Machine-learning estimates for real and hypothetical materials.

Calculations on a Rb vacancy (V_Rb) in CrRb₂Se₃ [No. 15] with ML-HSE06 (remark: further charges may be stable) yield a transition level ε(−/0) measured from the VBM of 0.26 eV.
Calculations on Cd vacancy in Cd2SSe [I-42d] with ML-r²SCAN+rVV10 with HSE06 band edges (remark: further charges may be stable) yield a transition level ε(−/0) measured from the VBM of 0.87 eV.
With ML-DD-RSH-CAM, we obtain for Li on Hg's site in HgIn4P4Se [R3m] (remark: further charges may be stable) a transition level ε(−/0) measured from the VBM of 0.01 eV.
Calculations on an Au vacancy (V_Au) in In₂AuKO₄ [No. 187] with ML-r²SCAN with HSE06 band edges (remark: further charges may be stable) yield a transition level ε(−/0) measured from the VBM of 0.23 eV.
Calculations on an In substitutional on Sb (In_Sb) in BaSbO₂Cl [No. 63] with ML-HSE06 (remark: further charges may be stable) yield a transition level ε(−/0) measured from the VBM of 2.13 eV.
With ML-r²SCAN with HSE06 band edges, we obtain for an O self-interstitial (Oᵢ) in V₂SnO₆ [No. 53] (remark: further charges may be stable) a transition level ε(−/0) measured from the VBM of 1.55 eV.
With ML-DD-RSH-CAM, we obtain for a N substitutional on Ge (N_Ge) in ordered Ge₀.₃₁₂₅Si₀.₆₈₇₅ [No. 8] (remark: further charges may be stable) a transition level ε(−/0) measured from the VBM of 0.69 eV.
Calculations on a Mg substitutional on Tb (Mg_Tb) in Bi₂TbO₄Br [No. 123] with ML-HSE06 (remark: further charges may be stable; 4f levels left out) yield a transition level ε(−/0) measured from the VBM of 0.23 eV.